formula  space group  theory  remark  result
neodymium rhenium silicide NdRe4Si2  Pnnm  ML-r2SCAN meta-GGA  4f levels left out  estimated band gap 0.00 eV
amorphous Y0.7Si0.3O1.65 on InAs  -  ML-r2SCAN with hybrid band edges  a learned potential made the glass; this method failed a lab check  electron barrier 3.74 eV